Estimated by a model fitted to DFT

We ran ML-HSE06 on a strontium–potassium defect pair (Sr(Hf)–K(i)) in baddeleyite-type HfO2 and found that its complex binding energy (neutral defects, energy cost of separating the pair) is 4.76 eV.